{"compound": "TlCd2GaBi2Se2", "space_group": "#156", "system": "migration of the Se vacancy, path: the easiest", "method": "ML-r2SCAN on a learned potential's paths", "barrier height for migration [eV]": 1.4}
{"compound": "LuSe2", "space_group": "#71", "method": "ML-DFT-r2SCAN", "ΔEf [eV per atom]": -1.7}
{"compound": "Lu2ZnSe4", "space_group": "P63mc", "system": "(10-10) surface", "method": "ML-DFT-r2SCAN", "surface energy γ [J/m^2]": 0.6}
{"compound": "Y-114(110) surface", "space_group": "#9", "system": "from the bulk band edges", "method": "ML-r2SCAN+U", "E_vac − E_VBM [eV]": 4.3}
{"compound": "amorphous Ge50Zr38Si12 oxide", "method": "ML-r2SCAN with HSE06's shift", "remark": "a learned potential made the glass; this method failed a lab check", "predicted Eg (Tauc) [eV]": 5.3}
{"compound": "Mn2N3O3", "space_group": "#166", "method": "ML-DFT-r2SCAN", "modulus of elasticity in shear [GPa]": 19}
{"compound": "Ti3MnCoTeO12", "space_group": "P-31c", "method": "ML-r2SCAN+U and HSE06", "total (electronic + ionic) dielectric constant": 30}
{"compound": "HfIn2Pt2O9", "space_group": "#164", "method": "ML-r2SCANh", "electronic dielectric constant": 5.4}